Within ML-r2SCAN meta-GGA, Na2CN2(001) (space group C2/m) (from the bulk band edges) is found to have an E_vac − E_VBM of 3.42 eV.

SnBa2Te2S2(001) (space group P2_1/m) (from the bulk band edges) was studied in ML-r²SCAN+rVV10, where its E_vac − E_VBM equals 3.68 eV.

Within ML-r2SCAN meta-GGA, the (0001) surface of RuIrF6 (space group P312) (from the bulk band edges) is found to have an E_vac − E_VBM of 7.08 eV.

The (100) surface of Sm(NH2SO3)3·H2O (space group P-1) (from the bulk band edges) was studied in ML-r²SCAN+rVV10 (remark: 4f levels left out), where its E_vac − E_VBM equals 7.70 eV.

Within ML-r2SCAN meta-GGA, Ga3B3S10(011) (space group P-1) (from the bulk band edges) is found to have an E_vac − E_VBM of 6.07 eV.

AlY3O6(010) (space group Cmc2_1) (from the bulk band edges) was studied in ML-HSE06 hybrid DFT, where its E_vac − E_VBM equals 7.91 eV.

The (021) surface of La2O2(CO3) (space group Cmcm) (from the bulk band edges) was studied in ML-r2SCAN meta-GGA, where its E_vac − E_VBM equals 5.94 eV.

The (100) surface of MgSnP2 (space group Pna21) (from the bulk band edges) was studied in ML-HSE06 hybrid DFT, where its E_vac − E_VBM equals 5.82 eV.

C9H15NO7(100) (space group P2_1) (from the bulk band edges) was studied in ML-r2SCAN meta-GGA, where its E_vac − E_VBM equals 6.14 eV.

The (010) surface of NaGa2SbS2O3 (space group Cc) (from the bulk band edges) was studied in ML-r2SCAN meta-GGA, where its E_vac − E_VBM equals 6.30 eV.

Within ML-r²SCAN+U, the (0001) surface of InCr(BO3)2 (space group R-3) (from the bulk band edges) is found to have an E_vac − E_VBM of 5.97 eV.

The (101) surface of InGaO3 (space group Pcca) (from the bulk band edges) was studied in ML-r2SCAN meta-GGA, where its E_vac − E_VBM equals 7.03 eV.

ULiCsTe3(111) (space group Cmcm) (from the bulk band edges) was studied in ML-HSE06 hybrid DFT, where its E_vac − E_VBM equals 4.87 eV.

The (011) surface of PtBr2F2 (space group P21/c) (from the bulk band edges) was studied in ML-r²SCAN+rVV10, where its E_vac − E_VBM equals 7.61 eV.

ZnRa2SeO6(100) (space group Fm-3m) (from the bulk band edges) was studied in ML-r2SCAN meta-GGA, where its E_vac − E_VBM equals 4.05 eV.

Within ML-r2SCAN meta-GGA, CdAg2SiS4(102) (space group I-42m) (from the bulk band edges) is found to have an E_vac − E_VBM of 5.91 eV.

Within ML-HSE06 hybrid DFT, Al2Mg2LiPTe4(51-2) (space group Cm) (from the bulk band edges) is found to have an E_vac − E_VBM of 5.92 eV.

Within ML-r2SCAN meta-GGA, CaCl2(100) (space group Pnma) (from the bulk band edges) is found to have an E_vac − E_VBM of 8.29 eV.

Within ML-HSE06 hybrid DFT, Na2SnO6H6(10-11) (space group R-3) (from the bulk band edges) is found to have an E_vac − E_VBM of 7.13 eV.

CrCoO4(110) (space group Cmcm) (from the bulk band edges) was studied in ML-r²SCAN+U, where its E_vac − E_VBM equals 8.79 eV.

Al4MgO7(40-1) (space group C2/c) (from the bulk band edges) was studied in ML-HSE06 hybrid DFT, where its E_vac − E_VBM equals 8.88 eV.

Within ML-HSE06 hybrid DFT, AsO5S(101) (space group Pnma) (from the bulk band edges) is found to have an E_vac − E_VBM of 9.40 eV.

Within ML-r²SCAN+U, the (001) surface of AlCo3NiTe2O12 (space group C2/m) (from the bulk band edges) is found to have an E_vac − E_VBM of 6.38 eV.

Within ML-r2SCAN meta-GGA, the (110) surface of Be4As6N12Se (space group I-43m) (from the bulk band edges) is found to have an E_vac − E_VBM of 7.04 eV.

Within ML-HSE06 hybrid DFT, Ba2CaSe3O9(100) (space group P-1) (from the bulk band edges) is found to have an E_vac − E_VBM of 6.68 eV.

TiCa2O4(111) (space group Fddd) (from the bulk band edges) was studied in ML-HSE06 hybrid DFT, where its E_vac − E_VBM equals 5.13 eV.

Within ML-HSE06 hybrid DFT, RbNa2O3H3(10-1) (space group P2_1/m) (from the bulk band edges) is found to have an E_vac − E_VBM of 5.06 eV.

LuNaGe(210) (space group Pnma) (from the bulk band edges) was studied in ML-r2SCAN meta-GGA, where its E_vac − E_VBM equals 3.55 eV.

Within ML-HSE06 hybrid DFT, CsCrS2O8(0001) (space group P-3) (from the bulk band edges) is found to have an E_vac − E_VBM of 6.17 eV.

Within ML-HSE06 hybrid DFT, ZnCdMgAs2(102) (space group P4_2/nmc) (from the bulk band edges) is found to have an E_vac − E_VBM of 4.55 eV.

Within ML-r2SCAN meta-GGA, the (10-14) surface of Ba5TeS4 (space group R-3m) (from the bulk band edges) is found to have an E_vac − E_VBM of 4.08 eV.

PdRb2Cl4(111) (space group P4/mmm) (from the bulk band edges) was studied in ML-r²SCAN+rVV10, where its E_vac − E_VBM equals 6.32 eV.